Machine-learning estimates, not calculations

Task: estimate the ML-predicted r2SCAN result for interstitial Si with charge +2 in ZnO (wurtzite).
Answer: activation energy for migration 0.99 eV

Task: estimate the ML-predicted HSE06 result for Sc migration by the vacancy mechanism in SiC (P63mc) (4H, on Si's site, paired with a vacancy of Si, charge -1).
Answer: migration barrier 4.4 eV